Tin dissolved at low concentration in face-centered cubic magnesium metal was studied in ML-DFT (r2SCAN), where its enthalpy of dissolution of the solute from its elemental form equals -0.36 eV.
Within ML-r²SCAN+rVV10, a dilute substitutional B atom in carbon (P6_3/mmc, hexagonal) is found to have an enthalpy of dissolution of the solute from its elemental form of 1.04 eV.
Within ML-DFT (r2SCAN), gallium dissolved at low concentration in elemental iron (Im-3m, cubic) is found to have an enthalpy of dissolution of the solute from its elemental form of -0.40 eV.
Within ML-DFT (r2SCAN), a dilute Zr solute in Cr (Im-3m) is found to have an enthalpy of dissolution of the solute from its elemental form of 1.79 eV.
Within ML-DFT (r2SCAN), bismuth dissolved at low concentration in zirconium (P6_3/mmc, hexagonal) is found to have an enthalpy of dissolution of the solute from its elemental form of -0.94 eV.
Calcium dissolved at low concentration in elemental bismuth (R-3m, rhombohedral) was studied in ML-r²SCAN+rVV10, where its enthalpy of dissolution of the solute from its elemental form equals -0.98 eV.
Germanium dissolved at low concentration in fcc elemental gallium was studied in ML-DFT (r2SCAN), where its enthalpy of dissolution of the solute from its elemental form equals 0.61 eV.
Aluminum dissolved at low concentration in elemental silver was studied in ML-DFT (r2SCAN), where its enthalpy of dissolution of the solute from its elemental form equals -0.16 eV.
Within ML-DFT (r2SCAN), a dilute Ag solute in Y (Im-3m) is found to have an enthalpy of dissolution of the solute from its elemental form of -0.13 eV.
Copper dissolved at low concentration in indium metal (P6_3/mmc, hexagonal) was studied in ML-DFT (r2SCAN), where its enthalpy of dissolution of the solute from its elemental form equals 0.75 eV.
Within ML-DFT (r2SCAN), iron dissolved at low concentration in wolfram is found to have an enthalpy of dissolution of the solute from its elemental form of 0.96 eV.
Silicon dissolved at low concentration in gold was studied in ML-DFT (r2SCAN), where its enthalpy of dissolution of the solute from its elemental form equals 0.98 eV.
Scandium dissolved at low concentration in zinc metal (P6_3/mmc, hexagonal) was studied in ML-DFT (r2SCAN), where its enthalpy of dissolution of the solute from its elemental form equals -0.84 eV.
Tin dissolved at low concentration in copper was studied in ML-DFT (r2SCAN), where its enthalpy of dissolution of the solute from its elemental form equals 0.53 eV.
Magnesium dissolved at low concentration in elemental tin (Fd-3m, cubic) was studied in ML-DFT (r2SCAN), where its enthalpy of dissolution of the solute from its elemental form equals 0.35 eV.
Magnesium dissolved at low concentration in aluminium (I4/mmm, tetragonal) was studied in ML-DFT (r2SCAN), where its enthalpy of dissolution of the solute from its elemental form equals 0.28 eV.
A dilute Si solute in Mn (I-43m) was studied in ML-DFT (r2SCAN), where its enthalpy of dissolution of the solute from its elemental form equals -0.95 eV.
Within ML-DFT (r2SCAN), rhodium dissolved at low concentration in elemental antimony (P6_3/mmc, hexagonal) is found to have an enthalpy of dissolution of the solute from its elemental form of 0.10 eV.
Within ML-DFT (r2SCAN), sulfur dissolved at low concentration in iridium (Fm-3m, cubic) is found to have an enthalpy of dissolution of the solute from its elemental form of 2.83 eV.